Neural-network predictions for known or invented materials (not calculations):

[ML-r2SCAN meta-GGA] Mn45Ti23Si18P14 amorphous alloy (at.%) (remark: a learned potential made the glass): mass density (ρ) = 5.2 g cm⁻³
[ML-r2SCAN+rVV10] a-Sn31Se61S8 (at.%) (remark: a learned potential made the glass): mass density (ρ) = 4.9 g cm⁻³
[ML-r2SCAN+rVV10] a-B0.54Si0.46O0.38N0.9 (remark: a learned potential made the glass): mass density (ρ) = 2.5 g cm⁻³
[ML-r2SCAN+rVV10] a-HfO2–Al2O3–TeO2 (72.1 mol% HfO2, 9.3 mol% Al2O3, 18.6 mol% TeO2) (remark: a learned potential made the glass): mass density (ρ) = 7.8 g cm⁻³
[ML-r2SCAN+rVV10] amorphous In74Ge15Si6Sn5 oxide (remark: a learned potential made the glass): mass density (ρ) = 6.3 g cm⁻³
[ML-r2SCAN+rVV10] a-Ge6As5Sb23Se66 (at.%) (remark: a learned potential made the glass): mass density (ρ) = 4.8 g cm⁻³
[ML-r2SCAN+rVV10] a-Ta2O5–B2O3–SiO2 (77.6 mol% Ta2O5, 9.3 mol% B2O3, 13.1 mol% SiO2) (remark: a learned potential made the glass): mass density (ρ) = 6.7 g cm⁻³
[ML-r2SCAN+rVV10] amorphous B43Al33Si24 oxide (remark: a learned potential made the glass): mass density (ρ) = 2.3 g cm⁻³
[ML-r2SCAN+rVV10] a-Si0.71Al0.29O1.54N0.21 (remark: a learned potential made the glass): mass density (ρ) = 2.5 g cm⁻³
[ML-r2SCAN+rVV10] a-Nb2O5–La2O3–B2O3 (56 mol% Nb2O5, 32 mol% La2O3, 12 mol% B2O3) (remark: a learned potential made the glass): mass density (ρ) = 5.0 g cm⁻³
[ML-r2SCAN+rVV10] a-ZnO–In2O3–Ga2O3–B2O3 (75.8 mol% ZnO, 12.4 mol% In2O3, 6.8 mol% Ga2O3, 5 mol% B2O3) (remark: a learned potential made the glass): mass density (ρ) = 5.6 g cm⁻³
[ML-r2SCAN+rVV10] a-Ta2O5–SiO2 (94.2 mol% Ta2O5, 5.8 mol% SiO2) (remark: a learned potential made the glass): mass density (ρ) = 7.3 g cm⁻³
[ML-r2SCAN meta-GGA] a-Zr76P16N8 (at.%) (remark: a learned potential made the glass): mass density (ρ) = 6.3 g cm⁻³
[ML-r2SCAN+rVV10] a-Hf0.55Si0.34Al0.11O1.72N0.15 (remark: a learned potential made the glass): mass density (ρ) = 6.5 g cm⁻³
[ML-r2SCAN meta-GGA] W58Cu39Al3 amorphous alloy (at.%) (remark: a learned potential made the glass): mass density (ρ) = 15.3 g cm⁻³
[ML-r2SCAN+rVV10] amorphous Hf69La31 oxynitride with 24% N (remark: a learned potential made the glass): mass density (ρ) = 8.5 g cm⁻³